Surrogate-model predictions

monoclinic Pt6Si5(001) with an orthorhombic dicobalt silicide (001) overlayer by ML-r2SCAN+rVV10 → separation work 3.62 J m-2
tetragonal Ti3Ge(110) with a cubic Ta3Al2C(110) overlayer by ML-r2SCAN+rVV10 → separation work 3.39 J m-2
titanium dioxide (100) (P42/mnm) with a cubic lead(100) overlayer by ML-r2SCAN+rVV10 (remark: this method failed a lab check: work of separation) → separation work 0.42 J m-2
monoclinic titanium trisulfide (10-1) with an orthorhombic scandium monosilicide (010) overlayer by ML-r2SCAN+rVV10 (remark: this method failed a lab check: work of separation) → separation work 1.68 J m-2
trigonal CaZn2As2(10-11) with a rhombohedral nickel subsulfide (10-11) overlayer by ML-r2SCAN+rVV10 (remark: this method failed a lab check: work of separation) → separation work 0.86 J m-2
cubic ruthenium ditelluride (100) with a tetragonal pentavanadium trisilicide (110) overlayer by ML-r2SCAN+rVV10 (remark: this method failed a lab check: work of separation) → separation work 2.43 J m-2
cubic trimolybdenum silicide (110) with a tetragonal pentatungsten trisilicide (110) overlayer by ML-r2SCAN+rVV10 → separation work 5.23 J m-2
tetragonal magnesium silicon arsenide (101) with a hexagonal tantalum diboride (10-12) overlayer by ML-r2SCAN+rVV10 (remark: this method failed a lab check: work of separation) → separation work 2.46 J m-2
Pd(111) on Nb2C(0001) (anti-CdI2 structure) by ML-r2SCAN+rVV10 (remark: this method has passed no lab check, and failed one on pairs that react) → ideal work of separation (W_sep) 5.4 J m-2
monoclinic Ta2Te3(20-1) with a tetragonal Hf2Ge(112) overlayer by ML-r2SCAN+rVV10 → separation work 1.38 J m-2
tantalum disilicide (0001) (C40 type)–sodium(110) interface by ML-r2SCAN+rVV10 (remark: this method has passed no lab check, and failed one on pairs that react) → ideal work of separation (W_sep) 1.23 J m-2
Pnma Cr3C(010) on P63/mmc Na3As(0001) by ML-r2SCAN+rVV10 (remark: this method failed a lab check: work of separation) → separation work 1.63 J m-2
tungsten(110) (Im-3m) with a cubic TbMg(100) overlayer by ML-r2SCAN+rVV10 → separation work 3.4 J m-2
cubic nickel disilicide (110) with a cubic LaMg3(111) overlayer by ML-r2SCAN+rVV10 → separation work 2.36 J m-2
hexagonal PtSn(10-10) with a cubic TiRu(100) overlayer by ML-r2SCAN+rVV10 → separation work 3.38 J m-2
I4/mmm TiAl3(112) on Cmce Ta3I7(001) by ML-r2SCAN+rVV10 (remark: this method failed a lab check: work of separation) → separation work 0.48 J m-2
VSi-terminated trivanadium silicide (001) (A15 type)–lanthanum(111) interface by ML-r2SCAN+rVV10 (remark: this method has passed no lab check, and failed one on pairs that react) → ideal work of separation (W_sep) 3.03 J m-2
hexagonal dihafnium sulfide (10-12) with a titanium disilicide (001) (Cmcm) overlayer by ML-r2SCAN+rVV10 → separation work 3.35 J m-2
orthorhombic calcium chloride (010) with an orthorhombic lead(II) oxide (100) overlayer by ML-r2SCAN+rVV10 → separation work 0.21 J m-2
rhombohedral lanthanum aluminate (11-20) with a cubic zirconium dodecaboride (110) overlayer by ML-r2SCAN+rVV10 (remark: this method failed a lab check: work of separation) → separation work 2.34 J m-2
C2/m BaBiO3(10-1) on F-43m InAs(110) by ML-r2SCAN+rVV10 → separation work 1.42 J m-2
cubic cobalt monosilicide (110) with a rhombohedral diyttrium carbide (10-14) overlayer by ML-r2SCAN+rVV10 → separation work 2.72 J m-2
tetragonal bismuth oxyselenide (112) with a hexagonal thallium(10-10) overlayer by ML-r2SCAN+rVV10 (remark: this method failed a lab check: work of separation) → separation work 0.81 J m-2
trigonal magnesium iodide (0001) with a cubic potassium auride oxide (110) overlayer by ML-r2SCAN+rVV10 → separation work 0.19 J m-2